Ag6Fe4HfTi (space group #12) by ML-r2SCAN => largest spin moment within a sphere 2.79 μB
C12H8Pb2Cl4O14 (space group #15) by ML-r2SCAN+rVV10 shifted to the HSE06 gap => efficiency of an ideal solar cell 0.5 μm thick by direct absorption 0.1 %
CaPd5Au2 (space group I4/mmm) by ML-r2SCAN => lowest plasma frequency 4.03 eV
Al14Ba3Ir3Pd6V6 (space group #139) by ML-r2SCAN => volume 18.2 Å³/atom